# Estimates from a network trained on simulations for materials that may not exist

Crystal, Symmetry, Case, Theory, Remark, Result
ScAlN2(010) [Pmc21] [wurtzite (10-10)]/Ca2SnO4(010) [Pbam] heterointerface, -, -, ML-r²SCAN+rVV10 with HSE06 band edges, -, valence band step from Ca2SnO4 to ScAlN2 1.87 eV
magnesium cobalt rhodium sulfide (MgCoRhS4), "Imma, no. 74", "Mg antisite on the Co site, in the growth environment that most promotes this defect", ML-r²SCAN+rVV10 with HSE06 band edges, further charges may be stable, ΔH_f (E_F = E_VBM + E_g/2) 0.54 eV